Machine-learning estimates, not calculations

estimated HSE06 hybrid DFT gives the Al vacancy next to the vanadium interstitial in wurtzite AlN (remark: shallow levels aren't counted) an acceptor ionization energy (-/0) of 3.51 eV.

ML-predicted HSE06 gives Be in place of one Ga atom paired with an Y_Ga substitution in α-GaN (remark: shallow levels aren't counted) a 0/-1 thermodynamic level (from VBM) of 0.57 eV.

ML-estimated HSE06 predicts that the Zr_Ge substitutional defect next to N substituting for O in argutite (GeO2) (remark: shallow levels aren't counted) has a transition level above valence band (+3/0) of 0.52 eV.

ML-HSE06 predicts that Fe in place of one Hf atom next to a V_O vacancy in HfO2 (Pca21) (remark: shallow levels aren't counted) has a ε(-1/-2) above the valence band maximum of 4.47 eV.

ML-estimated HSE06 gives an interstitial N atom with substitutional Ga on the Hf site as its nearest neighbour in hafnon, HfSiO4 (remark: shallow levels aren't counted) a -1/-2 level, VBM-referenced of 3.82 eV.

surrogate HSE06 predicts that Be on C's site next to interstitial Cu in 4H-SiC (remark: shallow levels aren't counted) has a +1/0 thermodynamic level (from VBM) of 0.5 eV.

ML-estimated HSE06 predicts that the P_Si-H_i complex in alpha-quartz SiO2 (P3221) (remark: shallow levels aren't counted) has a 0/-2 charge-state transition energy above the VBM of 7.21 eV.

surrogate HSE06 gives the C-on-O substitution and a single Ag atom replacing Zr side by side in HfZrO4 (Pc) (an ordered alloy) (remark: shallow levels aren't counted) a +4/+3 level, VBM-referenced of 1.01 eV.

ML-HSE06 predicts that a nearest-neighbor pair of an extra, interstitial Fe atom and a Na_Ga substitution in crystalline InGaZnO4, with Ga and Zn ordered in rows (remark: shallow levels aren't counted) has a thermodynamic charge transition level (+1/0) from the valence band of 1.51 eV.

estimated HSE06 gives a complex of P substituting for Zn and the Ag_Zn substitutional defect at nearest-neighbour separation in zinc-blende ZnS (remark: shallow levels aren't counted) a thermodynamic +1/0 level above the valence band of 0.29 eV.

ML-predicted HSE06 gives a complex of Si substituting for In and a single C interstitial at nearest-neighbour separation in c-In2O3 (remark: shallow levels aren't counted) a transition level for +5/+3 relative to the VBM of 1.17 eV.

ML-predicted HSE06 gives a nearest-neighbor pair of a vacancy on the La site and a S_O substitution in rhombohedral perovskite LaAlO3 (remark: shallow levels aren't counted) a -1/-3 level relative to the VBM of 2.32 eV.

ML-estimated HSE06 predicts that the Zr-on-Si substitution adjacent to a single Mg atom replacing Si in β-Si3N4 (remark: shallow levels aren't counted) has a position of the +1/0 level above the VBM of 0.16 eV.

ML-HSE06 gives substitutional Bi on the Si site immediately neighbouring Ag on the Si sublattice in c-Si (remark: shallow levels aren't counted) a +1/0 charge-state transition energy above the VBM of 0.33 eV.

ML-HSE06 gives substitutional P on the O sublattice beside substitutional B on the Si sublattice in sinoite (Si2N2O) (remark: shallow levels aren't counted) a ε(0/-1) referenced to the valence band edge of 2.62 eV.

ML-estimated HSE06 predicts that an Al_C substitution next to a K_i interstitial in diamond (C) (remark: shallow levels aren't counted) has a +1/0 thermodynamic level (from VBM) of 0.48 eV.